Estimates from a network trained on simulations for materials that may not exist (not calculations)

intermetallic Ti2Ni2Ca3(10-1) surface in C2/m by ML-BEEF-vdW, on RPBE's structures -> H adsorption energy (BEEF-vdW) -0.71 eV
BaCrHfO6 in P1, (211) surface, from the bulk band edges by ML-r²SCAN -> ionization energy 7.06 eV
yttrium platinum germanide (Y2PtGe) in Amm2, (101) slab by ML-RPBE -> hydrogen adsorption energy calculated with the RPBE functional -0.70 eV
strontium indium rhodium oxide (Sr3InRhO6) in R-3c, substitutional Li impurity at the Sr site by ML-HSE (remark: further charges may be stable) -> (0/-1) thermodynamic transition level above the valence band edge 0.62 eV
Cr(110) on Mo5Si3(101) (W5Si3 structure) by ML-r2SCAN+rVV10 (remark: this method failed a lab check) -> ideal work of separation (W_sep) 4.34 J/m2
cadmium bismuth oxide (CdBi2O6) in P-31m, migration of the Cd interstitial, ion charge: 2, path: the easiest by ML-HSE06 on a learned potential's paths -> migration barrier 1.01 eV
Cs3Mg8S8Br in Cmc21 by ML-r2SCAN+D4 -> formation enthalpy -1.57 eV atom⁻¹
iron chromium telluride (FeCr2Te4) in C2/m, pair of Cr_Fe and Fe_Cr antisite defects, charge: 0 by ML-r²SCAN -> formation energy of a close antisite pair 0.20 eV
chromium nickel germanide (CrNi12Ge3) in P4/mmm, pair of Cr_Ni and Ni_Cr antisite defects, charge: 0 by ML-r²SCAN -> formation energy of a close antisite pair 0.41 eV
Mg(0001) (P63/mmc)/CaO(100) (Fm-3m) stack by ML-r2SCAN+rVV10 with HSE06 band edges (remark: this method failed a lab check) -> electron Schottky barrier 1.70 eV
Bi4As4O11S in P1 by ML-r²SCAN -> optical dielectric constant calculated with r2SCAN 5.35
cobalt indium germanide (Co3In2Ge4) in C2/m by ML-r²SCAN -> plasma frequency ωp 3.05 eV
monolayer PtS2/Mg(0001) interface by ML-r2SCAN+rVV10 with HSE06 band edges (remark: this method failed a lab check) -> electron Schottky barrier 1.24 eV
Ba5La3Hf5As3Se15(20-1) surface in Cm by an ML model of the study of adsorption in HSE06+D4 (starting from r2SCAN's structures) -> CO adsorption energy (HSE06+D4) -0.70 eV
intermetallic La4Y2Mn3Al9(100) surface in P-3m1 by ML-r²SCAN -> surface energy 1.26 J/m2
intermetallic La3HfGa12 in P4/mmm by ML-r²SCAN -> formation enthalpy -0.46 eV atom⁻¹
YGa6 contact on GaAs(001) by ML-r²SCAN -> interfacial energy 0.13 J/m2
praseodymium oxysulphide in P-3m1 by ML-r²SCAN -> electron effective mass m* 0.69 m₀
CrNi6Sn in P4/mmm by ML-r2SCAN, quasi-harmonic to first order -> mean linear thermal expansion coefficient at room temperature from r2SCAN 11.8 ppm/K
C10H18O4S2 in P21/c, (11-2) surface by ML-r²SCAN -> ionization energy 5.73 eV
amorphous SiO2/HfO2 with an oxide layer of 75% Gd and 25% Y by ML-r²SCAN (remark: a learned potential made the glass; this method failed a lab check; the HfO2 is largely crystalline) -> Vt shift -0.439 V
amorphous Ga53Sn37Zr10 oxide by ML-r2SCAN with HSE06's shift (remark: a learned potential made the glass; this method failed a lab check) -> estimated Tauc band gap 3.06 eV
dysprosium molybdenum oxide (Dy2Mo3O12) in C2/c by ML-r²SCAN -> εs 12.4
cesium nickel aluminum oxide (Cs11NiAl20O48) in P4mm by ML-HSE -> estimated VBM–CBM gap 2.60 eV
Ba2Ca2BeNbAlO9 in P21/m by ML-r²SCAN -> bulk modulus K 118 GPa
HfPdRuPtO8 in Pmmn, neutral vacant Ru site, at the Ru-rich extreme by ML-r²SCAN -> formation enthalpy 6.01 eV
Cu3Au(111)/rutile-type TiO2(110) interface by ML-r2SCAN+rVV10 with HSE06 band edges -> electron Schottky barrier 0.50 eV
film of largely disordered TiZr on HfSiO4 by ML-r²SCAN (remark: a learned potential made the glass) -> rigid work of separation 3.51 J/m2
Au5Ge2Bi2 in C2/m, (221) surface by ML-BEEF-vdW, on RPBE's structures -> H adsorption energy (BEEF-vdW) 0.25 eV
intermetallic Tm5ThRu6 in F-43m by ML-r²SCAN (remark: 4f levels left out) -> estimated VBM–CBM gap 0.00 eV
monolayer ZrS3/TiTe2 interface by ML-r2SCAN+rVV10 with HSE06 band edges (remark: this method failed a lab check) -> electron Schottky barrier 0.34 eV
Bi2O(CO3) in P212121 by ML-HSE -> estimated VBM–CBM gap 3.76 eV